Surrogate-model predictions

SiO2 (101) [P41212]/rhombohedral ZnPdF6 (0001) interface
functional: ML-estimated r2SCAN+rVV10
W_sep: 1.4 J/m²